Estimates for ideal, clean interfaces

estimated r2SCAN+rVV10 predicts that an I4/mmm MoSi2(001)/Im-3m Mo(110) junction has an ideal work of separation (W_sep) of 4.63 J/m². estimated r2SCAN+rVV10 gives an I4/mmm SrGa4(103)/P4/nbm BaAl2Te4(100) junction (remark: this method failed a lab check: work of separation) an ideal work of separation (W_sep) of 0.45 J/m². estimated r2SCAN+rVV10 predicts that a P6_3/mmc Pt2B(10-10)/Pm-3m TmTl(111) junction has an ideal work of separation (W_sep) of 3.16 J/m². estimated r2SCAN+rVV10 predicts that a Cmcm SrSn(010)/Fm-3m Co2MnGa(110) junction has an ideal work of separation (W_sep) of 1.59 J/m². estimated r2SCAN+rVV10 predicts that a P3_121 IrGe4(0001)/P6/mmm TaB2(10-12) junction has an ideal work of separation (W_sep) of 3.21 J/m². estimated r2SCAN+rVV10 predicts that a Cmcm SrSn(010)/Pm-3n Mo3Si(110) junction has an ideal work of separation (W_sep) of 1.79 J/m². estimated r2SCAN+rVV10 predicts that a Fm-3m Cu(100)/Fm-3m LuS(100) junction has an ideal work of separation (W_sep) of 1.84 J/m². estimated r2SCAN+rVV10 predicts that Sb(0001) on top of rock salt-type TiC(001) (remark: this method has passed no lab check, and failed one on pairs that react) has a separation work of 0.7 J/m². estimated r2SCAN+rVV10 gives Fm-3m Cu(100) on Pmc21 AlInN2(100) [wurtzite (11-20)] (remark: this method failed a lab check: work of separation) an ideal work of separation (W_sep) of 2.03 J/m². estimated r2SCAN+rVV10 predicts that an Im-3m Ta(110)/I4/mmm Cs2HgO2(110) junction (remark: this method failed a lab check: work of separation) has an ideal work of separation (W_sep) of 2.58 J/m². estimated r2SCAN+rVV10 predicts that a P2_12_12_1 Ag2GeO3(001)/Fm-3m BaS(100) junction has an ideal work of separation (W_sep) of 1.22 J/m². estimated r2SCAN+rVV10 gives Co(0001) on top of Si-terminated W5Si3-type Mo5Si3(110) (remark: this method has passed no lab check, and failed one on pairs that react) a separation work of 4.25 J/m². estimated r2SCAN+rVV10 gives Pb(001) on top of Mo-terminated A15-type Mo3Si(110) (remark: this method has passed no lab check, and failed one on pairs that react) a separation work of 2.57 J/m². estimated r2SCAN+rVV10 predicts that a Fm-3m Pd(100)/Fm-3m KI(110) junction (remark: this method failed a lab check: work of separation) has an ideal work of separation (W_sep) of 0.83 J/m². estimated r2SCAN+rVV10 predicts that a P6_3/mmc Zr2N2S(0001)/F-43m SiC(111)B junction has an ideal work of separation (W_sep) of 1.59 J/m². estimated r2SCAN+rVV10 predicts that a Pm-3m LiTl(111)/Cmce KO(111) junction (remark: this method failed a lab check: work of separation) has an ideal work of separation (W_sep) of 1.07 J/m². estimated r2SCAN+rVV10 gives a P4/mmm TiAl(110)/Pnma Ru2Si(001) junction an ideal work of separation (W_sep) of 4.08 J/m². estimated r2SCAN+rVV10 gives a R-3c AlF3(01-12)/P2/c MgWO4(010) junction an ideal work of separation (W_sep) of 0.79 J/m². estimated r2SCAN+rVV10 predicts that a Pm-3m VTc(110)/Pm-3m TbZn(111) junction has an ideal work of separation (W_sep) of 3.39 J/m². estimated r2SCAN+rVV10 gives P6/mmm ZrB2(10-11) on R-3 CaSnO3(0001) (remark: this method failed a lab check: work of separation) an ideal work of separation (W_sep) of 0.76 J/m². estimated r2SCAN+rVV10 predicts that a P4/mmm CoPt(100)/P6_3/mmc NiSb(0001) junction has an ideal work of separation (W_sep) of 3.75 J/m². estimated r2SCAN+rVV10 gives CoAl(110) on top of fluorite-type PbF2(111) (remark: this method failed a lab check: a work of adhesion's change between two substrates) a separation work of 1.06 J/m². estimated r2SCAN+rVV10 gives P63/mmc C(0001) on C2/m BaBiO3(10-1) (remark: this method failed a lab check: work of separation) an ideal work of separation (W_sep) of 0.35 J/m². estimated r2SCAN+rVV10 gives a P-3m1 NiTe2(0001)/P6_3/mmc MoSe2(0001) junction (remark: this method failed a lab check: work of separation) an ideal work of separation (W_sep) of 0.34 J/m².